Estimates for ideal, clean interfaces

## Fm-3m LaMg3(110) on Fm-3m YH2(110)
estimated r2SCAN+rVV10 results
work of separation (WoS): 1.67 J/m^2

## HoTl(110)/Zr2Ni(101) junction
estimated r2SCAN+rVV10 results
work of separation (WoS): 2.72 J/m^2

## Ti(10-11)/Lu(10-11) junction
estimated r2SCAN+rVV10 results
work of separation (WoS): 3.14 J/m^2

## YP(100)/YAg(100) junction
estimated r2SCAN+rVV10 results
work of separation (WoS): 1.75 J/m^2